Properties predicted by machine learning for materials that may not exist (not simulated directly).

ML-DFT-HSE06 gives NaNiF3 (space group Cmcm) a predicted VBM–CBM gap of 6.25 eV.
ML-DD-RSH-CAM predicts that substitutional In on the Sn site (In(Sn)) in Ga4SnO7 (space group Pmn21) (remark: further charges may be stable) has a (0/+1) level relative to the valence band maximum of 1.85 eV.
ML-r²SCAN+rVV10 predicts that SnH2Se (space group Pnna) has a predicted VBM–CBM gap of 1.77 eV.
ML-RPBE gives the (061) surface of La6Ti3Ag4Sn6Rh2 (space group Cmcm) a ΔE_H (RPBE) of -0.68 eV.
ML-DFT-HSE06 gives a (10-17)-oriented surface of Ca4CdSe5 (space group R-3m) (from the bulk band edges) an ionisation energy of 5.27 eV.
ML-r²SCAN+rVV10 gives the Cd(10-10)/1L-arsenene contact a work of adhesion W_adh for rigid separation of 0.39 J m⁻².
ML-r²SCAN, without spin-orbit coupling, over all directions predicts that Ba5Mo2N7 (space group P-1) has an electron effective mass of 1.57 m₀.
ML-DFT-r2SCAN predicts that the PtTe–β-Ga2O3(100) interface has an areal energy density of the interface of 1.05 J m⁻².
ML-r²SCAN+D3 predicts that amorphous Ge-Se-As-Si (34 at.% Se, 15 at.% As and 13 at.% Si, balance Ge) (remark: a learned potential made the glass) has a predicted band gap excluding tail states of 1.36 eV.
ML-DFT-r2SCAN predicts that CaY2Se3 (space group P-3m1) has a shear modulus of elasticity of 38.6 GPa.
ML-r²SCAN with HSE06's shift gives amorphous aluminum zirconium oxide (Al0.92Zr0.08O1.54) (remark: a learned potential made the glass; this method failed a lab check) a predicted optical band gap E_g from the Tauc plot of 5.69 eV.
ML-RPBE gives a (1 1 -2)-oriented surface of Sr2Li6GdSi9O25 (space group C2/c) a ΔE_O (RPBE) of 1.73 eV.
ML-DFT-r2SCAN predicts that Y2FeZn6 (space group C2/m) has a heat of formation of -0.24 eV atom⁻¹.
ML-r²SCAN with hybrid band edges gives amorphous Hf1O1.22N0.52 on GaN (remark: a learned potential made the glass; this method failed a lab check) a CBM of Hf1O1.22N0.52 relative to GaN of 1.09 eV.
ML-r²SCAN+U gives MgV7Fe5O26 (space group Cmcm) (remark: without LO-TO splitting) an ω_max(Γ) of 1002 cm^-1.
ML-r²SCAN+rVV10 gives Ag(111) on a WC-ended W2C(110) substrate (remark: this method failed a lab check) a W_sep of 2.45 J m⁻².
ML-r²SCAN+rVV10 gives Tl2ReCl6 (space group Fm-3m) (remark: without LO-TO splitting) an ω_max(Γ) of 345 cm^-1.
ML-HSE06 with spin-orbit coupling where it matters, over all directions predicts that ZnAlON (space group R3m) has an electron effective mass of 0.30 m₀.
ML-r²SCAN+rVV10 predicts that K2Mg2BiSb (space group P4mm) has a shear modulus of elasticity of 16.1 GPa.
ML-r²SCAN with HSE06's shift gives amorphous Ni53Y47 oxide (remark: a learned potential made the glass; this method failed a lab check) a predicted optical band gap E_g from the Tauc plot of 4.18 eV.
ML-DFT-HSE06 gives the (100) surface of Sc2TiO5 (space group Cmc21) (from the bulk band edges) an ionisation energy of 7.21 eV.
ML-DFT-PBEsol gives NiCu2Zn2 (space group Cmmm) a predicted VBM–CBM gap of 0.00 eV.
ML-DFT-r2SCAN gives TiFe3Nd2N (space group Cmmm) a B_0 of 97 GPa.
ML-r²SCAN+rVV10 gives amorphous Al64Hf36 oxide (remark: a learned potential made the glass) a ΔE_form of -3.42 eV atom⁻¹.